Estimates, from a fitted model

For each compound: ML-estimated electron work function [eV]; ML-estimated formation enthalpy [eV/atom]; ML-estimated coefficient of thermal conductivity [W/m·K]
Fe(YTe2)2 is 4.5, -1.18, 1.3
HEu2CI3N2 is 3.8, -1.13, 1.6
CoB6 is 5.4, -0.12, 32
aluminum monotelluride [Fm-3m, cubic] is 4.8, -0.45, 25
Sn0.8Ge0.2S is 4.7, -0.49, 0.9
AsPS4 is 5.1, -0.23, 2.3
TlCr0.14Sb0.86Te2 is 4.7, -0.24, 0.61
InTe3 is 4.9, -0.24, 2.1